Surrogate-model predictions

Task: estimate the ML-estimated r2SCAN+rVV10 result for the monoclinic Ni3Sn4(001)/MoSi2-type TaNi2(112) interface.
Answer: work of separation 3.12 J/m²

Task: estimate the ML-estimated r2SCAN+rVV10 result for the orthorhombic ScGe2(010)/B2 VTc(110) interface.
Answer: work of separation 4.07 J/m²